formula, space group, method, Δn (long-wavelength limit)
thallium manganese cerium sulfide TlMnCe2S4, Cmcm, ML-r2SCAN shifted to the HSE06 gap, 0.07
C19Zn16Pt, Cc, ML-r2SCAN+rVV10 shifted to the HSE06 gap, 0.4
ordered Rb0.8Li0.2At, R-3m, ML-r2SCAN+rVV10 shifted to the HSE06 gap, 0.003
rubidium yttrium protactinium telluride Rb2Y2PaTe6, C2/m, ML-r2SCAN+rVV10 shifted to the HSE06 gap, 0.17
copper cadmium phosphide Cu2Cd3P10, R3m, ML-r2SCAN+rVV10 shifted to the HSE06 gap, 0.05
copper aluminum tungsten oxide CuAlW2O8, P2/c, ML-r2SCAN shifted to the HSE06 gap, 0.3
Pr10Ti2Ge3Te5O20, R3m, ML-r2SCAN shifted to the HSE06 gap, 0.06
C17H16N2, P-1, ML-r2SCAN shifted to the HSE06 gap + SOC, 0.4
thallium indium iodide TlInI4, C2/m, ML-r2SCAN shifted to the HSE06 gap + SOC, 0.13
indium chloride InCl2, Pnna, ML-r2SCAN+rVV10 shifted to the HSE06 gap, 0.03
C12H8Zr2O4Zn, Fdd2, ML-r2SCAN+rVV10 shifted to the HSE06 gap, 0.13
CsPbAsS4, P-1, ML-r2SCAN+rVV10 shifted to the HSE06 gap, 0.16
lanthanum iridium oxide La3IrO7, Cmcm, ML-r2SCAN shifted to the HSE06 gap, 0.12
NaTeO2Cl, P2_1/m, ML-r2SCAN shifted to the HSE06 gap, 0.23
potassium copper cadmium fluoride K2CuCdF6, Cmmm, ML-r2SCAN+U shifted to the HSE06 gap, 0.025
KAc2WO6, R-3, ML-r2SCAN+U shifted to the HSE06 gap, 0.06
InAg2HgSbCl7, R-3, ML-r2SCAN+rVV10 shifted to the HSE06 gap, 0.09
ordered Hg0.5Zn0.5S, P-4m2, ML-r2SCAN shifted to the HSE06 gap, 0.03
tin lanthanum oxide SnLa2O4, C2/c, ML-r2SCAN+rVV10 shifted to the HSE06 gap, 0.09
lead nickel hafnium oxide Pb6NiHf2O12, C2/m, ML-r2SCAN+U shifted to the HSE06 gap, 0.09
Sr3Tl6Ir2Pb3I4Cl20, P-1, ML-r2SCAN+rVV10 shifted to the HSE06 gap, 0.09
potassium scandium bromide KScBr4, C2/c, ML-r2SCAN+rVV10 shifted to the HSE06 gap, 0.04
C17H14Cl2N2O2, P-1, ML-r2SCAN+rVV10 shifted to the HSE06 gap, 0.5
Hf7P3H31N7O11, P-1, ML-r2SCAN+rVV10 shifted to the HSE06 gap, 0.09
CsDySeS, P1, ML-r2SCAN+rVV10 shifted to the HSE06 gap, 0.07
Au11H12F2N4O3, P21, ML-r2SCAN+rVV10 shifted to the HSE06 gap, 0.16
Sb6H18TcN4Se3Sn, P-1, ML-r2SCAN+rVV10 shifted to the HSE06 gap, 0.3
Dy4Hf3Mo2Pb3O21, I4/m, ML-r2SCAN shifted to the HSE06 gap, 0.021
Np2ZnMo4Cl2O17, P2_1, ML-r2SCAN shifted to the HSE06 gap, 0.07
TiRuSbO6, P312, ML-r2SCAN shifted to the HSE06 gap, 0.15
cesium strontium cadmium oxide Cs8SrCdO6, P4_12_12, ML-r2SCAN+rVV10 shifted to the HSE06 gap, 0.014
Na7N2Cl, R-3m, ML-r2SCAN shifted to the HSE06 gap, 0.06